Compound, Theory, Remark, Effective work function (EWF) [eV]
a-Al₂O₃ with an In₃W metal gate, ML-r2SCAN, a learned potential made the glass; this method failed a lab check, 4.08
a-Al₂O₃ with a CdTa metal gate, ML-r2SCAN, a learned potential made the glass; this method failed a lab check, 3.84